Cmcm TaB(010) on F-43m BP(100); ML-r2SCAN+rVV10 (remark: this method failed a lab check); work of separation: 5.0 J/m²
tetragonal YSi2(001)/LaCuO2(01-12) junction; ML-r2SCAN+rVV10 (remark: this method failed a lab check); work of separation: 1.1 J/m²
NbPd3(001)/4H SiC(11-20) junction; ML-r2SCAN+rVV10 (remark: this method failed a lab check); work of separation: 4.1 J/m²
Bi2Te3(0001)/InP(110) junction; ML-r2SCAN+rVV10 (remark: this method failed a lab check); work of separation: 0.3 J/m²